# Predictions of a model fitted to DFT for known or invented materials (not first-principles results)

ML-RPBE run on AgAs₄Ge₂In (#82), (1 0 0) surface plane finished: H adsorption energy (RPBE) = 0.1 eV
an ML model of a learned potential run on non-crystalline Te-Se (21 at.% Se, balance Te) finished: density = 5.6 g cm⁻³